B6Sb in R-3m / ML-r2SCAN+rVV10 / shear modulus: 152 GPa
Cs4MgBi2 in R-3m / ML-r2SCAN / energy of formation: -0.54 eV per atom
Sc3Pt4In4 in Immm / ML-r2SCAN / plasma frequency: 3.61 eV
amorphous Sb15Zn30Se55 / ML-r2SCAN with HSE06's shift (remark: a learned potential made the glass; this method failed a lab check) / predicted Tauc gap: 1.63 eV